Rough figures, taken from calculations and perturbed at random.

For substitutional B on the Ga or In site at the In₀.₂₅Ga₀.₇₅As/GaAs(001) heterointerface (sheet concentration of 1.56×10¹⁴ atoms/cm²), the approximate r2SCAN meta-GGA relative energy (Ga site in the 2nd atomic layer of In₀.₂₅Ga₀.₇₅As vs. main interface site) is about -0.01 eV.
Approximate HSE06 hybrid DFT solute energy measured from the principal interface site (substitutional for Sb, third GaSb atomic plane) for interfacial Sb-site P in the InAs/GaSb(001) heterostructure (sheet concentration of 1.33×10¹⁴ atoms/cm²): 0.08 eV.
The energy change on moving the impurity from the main interface site to the As site in the bulk of Al₀.₂₅Ga₀.₇₅As obtained with approximate r2SCAN meta-GGA for interfacial As-site O in the Al₀.₂₅Ga₀.₇₅As/GaAs(001) heterostructure (sheet concentration of 1.56×10¹⁴ atoms/cm²) is about 0.0 eV.
For a system consisting of substitutional Mg on the Ge site at the GaAs/Ge(110) interface (sheet concentration of 1.46×10¹⁴ atoms/cm²), the approximate r2SCAN meta-GGA energy with respect to the main interfacial site when replacing Ge in the germanium interior is about 0.39 eV.
Evaluating the E(Si site, 6th atomic layer of Si) − E(main interface site) for Se_Ge or Se_Si at the Ge/Si(111) interface (sheet concentration of 1.95×10¹⁴ atoms/cm²) with approximate r2SCAN meta-GGA gives -0.04 eV.
For the relative energy (Ga site in the 2nd atomic layer of In₀.₅Ga₀.₅As vs. main interface site) for Mg in place of Ga or In at the interface of In0.5Ga0.5As on InP(001) (1.43×10¹⁴ per cm²), the approximate r2SCAN meta-GGA value is about 0.00 eV.
For a system consisting of substitutional Sc on the Al or Ga site at the Al₀.₂₅Ga₀.₇₅N/GaN(0001) heterointerface (sheet concentration of 2.85×10¹⁴ atoms/cm²), the approximate HSE06 hybrid DFT energy difference ΔE for Ga-site substitution in the first GaN atomic layer, measured from the main interface site is about 0.0 eV.
In this work, the energy change on moving from the main interface site to an interstitial site in the interior of Si₀.₅Ge₀.₅ for F in an interfacial interstitial site of the Si₀.₅Ge₀.₅/Si(001) heterostructure (sheet concentration of 1.69×10¹⁴ atoms/cm²) (remark: the alloy is an ordered stand-in) at the approximate HSE06 hybrid DFT level is about 0.1 eV.
The approximate r2SCAN meta-GGA value of the relative energy (Ga site in the 2nd atomic layer of In₀.₂₅Ga₀.₇₅As vs. main interface site) for Be in place of Ga or In at the interface of In0.25Ga0.75As on GaAs(001) (1.56×10¹⁴ per cm²) is about -0.02 eV.
Entry for S in place of N at the interface of AlN on GaN(0001) (2.85×10¹⁴ per cm²): approximate r2SCAN meta-GGA E(N site, 6th atomic layer of GaN) − E(main interface site) = 0.01 eV.
As for Mg in place of Al or Ga at the interface of Al0.5Ga0.5As on GaAs(001) (1.56×10¹⁴ per cm²), the energy change on moving the impurity from the main interface site to the Al site in the bulk of Al₀.₅Ga₀.₅As with approximate r2SCAN meta-GGA comes out at 0.1 eV.
In the approximate r2SCAN meta-GGA description of substitutional Al on the Ge site at the GaAs/Ge(001) interface (sheet concentration of 1.55×10¹⁴ atoms/cm²), the site energy when replacing a host atom in the second germanium atomic layer, with the main interface site taken as zero is 0.9 eV.
